ML-hybrid DFT (HSE06) predicts that MgCd2HgTe4 (space group I-4, No. 82) has a normal-incidence reflectivity from ε_∞ of 0.207.

ML-r²SCAN+U and HSE06 predicts that BiVAsO6 (space group C2/c, No. 15) has a normal-incidence reflectivity from ε_∞ of 0.153.

ML-hybrid DFT (HSE06) gives Zn2SbO3(PO4) (space group P1, No. 1) a normal-incidence reflectivity from ε_∞ of 0.080.

ML-hybrid DFT (HSE06) predicts that POF (space group Pnma, No. 62) has a normal-incidence reflectivity from ε_∞ of 0.0541.

ML-hybrid DFT (HSE06) gives Sc2TaMoO6 (space group C2/m, No. 12) a normal-incidence reflectivity from ε_∞ of 0.170.

ML-hybrid DFT (HSE06) predicts that CdSe (space group F-43m) has a normal-incidence reflectivity from ε_∞ of 0.177.

ML-r²SCAN+rVV10 and HSE06 gives K2Pa3AuF27 (space group P21, No. 4) a normal-incidence reflectivity from ε_∞ of 0.0451.

ML-hybrid DFT (HSE06) gives Pb3SnTe4 (space group P4/mmm, No. 123) a normal-incidence reflectivity from ε_∞ of 0.447.

ML-hybrid DFT (HSE06) gives Mg4GeSi (space group P4/mmm) a normal-incidence reflectivity from ε_∞ of 0.326.

ML-r²SCAN and r²SCAN+rVV10 gives Sr2BeSbAs (space group P-1, No. 2) a normal-incidence reflectivity from ε_∞ of 0.236.

ML-hybrid DFT (HSE06) gives Ga2(AsO4)Br (space group P21/m, No. 11) a normal-incidence reflectivity from ε_∞ of 0.097.

ML-r²SCAN+U and HSE06 predicts that Ba2Cu2Tc2O3F10 (space group Pbcm) has a normal-incidence reflectivity from ε_∞ of 0.077.

ML-hybrid DFT (HSE06) gives CaZn2HgF8 (space group I-4, No. 82) a normal-incidence reflectivity from ε_∞ of 0.0465.

ML-r²SCAN+U and HSE06 gives Na2SnCl4 (space group Pbam, No. 55) a normal-incidence reflectivity from ε_∞ of 0.078.

ML-hybrid DFT (HSE06) gives CsAg3S2 (space group P-3m1, No. 164) a normal-incidence reflectivity from ε_∞ of 0.127.

ML-hybrid DFT (HSE06) predicts that double perovskite NaLaMgWO6 (space group C2/m, No. 12) has a normal-incidence reflectivity from ε_∞ of 0.109.

ML-hybrid DFT (HSE06) gives Ba3Cd9Te4Se8 (space group R3m) a normal-incidence reflectivity from ε_∞ of 0.183.

ML-DFT (r2SCAN) predicts that CaSO4 (space group Cmce, No. 64) has a normal-incidence reflectivity from ε_∞ of 0.0544.

ML-DFT (r2SCAN) gives AcBiO3 (space group C2/c, No. 15) a normal-incidence reflectivity from ε_∞ of 0.116.

ML-r²SCAN and HSE06 predicts that SrYSn4N7 (space group P63mc, No. 186) has a normal-incidence reflectivity from ε_∞ of 0.173.

ML-hybrid DFT (HSE06) predicts that Ca3Mn2SnO9 (space group P-3m1) has a normal-incidence reflectivity from ε_∞ of 0.157.

ML-r²SCAN+U and HSE06 predicts that CuCoF4 (space group Cmmm) has a normal-incidence reflectivity from ε_∞ of 0.0492.

ML-hybrid DFT (HSE06) predicts that Sn2InWO6 (space group P1) has a normal-incidence reflectivity from ε_∞ of 0.168.

ML-r²SCAN+U and HSE06 gives BiRuZrO6 (space group C2/c, No. 15) a normal-incidence reflectivity from ε_∞ of 0.188.